| crystal | functional | remark | electron barrier [eV] |
|---|---|---|---|
| Li in contact with ZnO (0001) | ML-r2SCAN with HSE06 band edges | this method failed a lab check | -0.42 |
| PtIn2 on α-Ga2O3(11-20) | ML-r2SCAN with HSE06 band edges | this method failed a lab check | 0.84 |
| ScAl3 on SiGe(110) | ML-r2SCAN with HSE06 band edges | this method failed a lab check | 0.56 |
| Re in contact with β-Ga2O3 (100) | ML-r2SCAN with HSE06 band edges | this method failed a lab check | 0.44 |
| YAu in contact with BAs (110) | ML-r2SCAN with HSE06 band edges | this method failed a lab check | 1.49 |
| Pt2Si in contact with SiGe (110) | ML-r2SCAN with HSE06 band edges | this method failed a lab check | 0.82 |
| Rh2Sn in contact with InP (110) | ML-r2SCAN with HSE06 band edges | this method failed a lab check | 0.37 |
| Ir2P in contact with α-Ga2O3 (11-20) | ML-r2SCAN with HSE06 band edges | this method failed a lab check | 0.85 |
| NiGe in contact with H-terminated diamond (111) | ML-r2SCAN with HSE06 band edges | this method failed a lab check | 4.84 |
| ScPd3 in contact with Si (111), with S segregation | ML-r2SCAN with HSE06 band edges | this method failed a lab check | 0.52 |
| Ag3Sn on diamond(111) | ML-r2SCAN with HSE06 band edges | this method failed a lab check | 4.03 |
| Hf2Au on BeTe(001) | ML-r2SCAN with HSE06 band edges | this method failed a lab check | 1.63 |
| CaAg in contact with Si (110), with Au segregation | ML-r2SCAN with HSE06 band edges | this method failed a lab check | 0.57 |
| Zr3In in contact with CdZnTe2 (001) | ML-r2SCAN with HSE06 band edges | this method failed a lab check | 0.63 |
| VB2 on ZnO(0001) | ML-r2SCAN with HSE06 band edges | this method failed a lab check | -0.43 |
| LaNi on F-terminated diamond(001) | ML-r2SCAN with HSE06 band edges | this method failed a lab check | 0.34 |